Pd$_{15}$P$_2$ (palladium phosphide) (No. 148) / ML-r²SCAN / reflectance dip wavelength: 461 nm
Y-Sc-Cu compound YSc$_2$Cu$_3$ (No. 123) / ML-r²SCAN / reflectance dip wavelength: 442 nm
Ba$_{12}$TaTiSnN$_4$ (No. 115) / ML-r²SCAN / reflectance dip wavelength: 514 nm
Ti-Zn compound Ti$_2$Zn$_3$ (No. 166) / ML-r²SCAN / reflectance dip wavelength: 472 nm